Values estimated by a neural network for known or invented materials (not calculations).

At the ML-r²SCAN level, Sc₃O₄F (space group Cmcm) shows an estimated energy band gap of 5.00 eV.

According to ML-r²SCAN, a neutral Ba vacancy in BaFe3Ge2 (space group P63/mmc) (Ba-rich) has a formation enthalpy of 2.59 eV.

According to ML-r²SCAN, the PdCoMn₂ (101) surface (space group I4/mmm) has a surface formation energy of 1.95 J m⁻².

According to ML-r²SCAN, the TiZrSi (103) surface (space group I4/mmm) has a work function Φ of 3.96 eV.

At the ML-r²SCAN level, GaYO₃ (space group R-3) (temperature: 300) shows an isotropic average of the lattice thermal conductivity tensor at 300 K without isotopic disorder (phonon Boltzmann equation, r2SCAN meta-GGA) of 5.4 W/m-K.

According to ML-r2SCAN+rVV10, Zr₃Cs₁₄I₆Br₂₀ (space group P-1) has a valence-band hole effective mass of 10.2 m_0.

According to ML-r2SCAN with HSE06 band edges, Lu on GaN(000-1) (remark: this method failed a lab check) has an n-SBH of 0.29 eV.

According to ML-HSE06, RaAc11Sb4Te8 (space group Pmmm) has an estimated energy band gap of 0.00 eV.

At the ML-r²SCAN level, Sc2Co2ReC4 (space group Pm) shows an estimated energy band gap of 0.00 eV.

According to ML-r²SCAN, sodium thioantimonite (space group P2₁3) has a r2SCAN high-frequency relative permittivity of 4.55.

At the ML-r2SCAN+rVV10 level, the BiOCl monolayer/Co(0001) interface shows an unrelaxed interfacial cleavage energy of 0.46 J m⁻².

At the ML-PBEsol level, the Zn₂Au₅Ag (121) surface (space group Pbam) shows a surface formation energy of 1.01 J m⁻².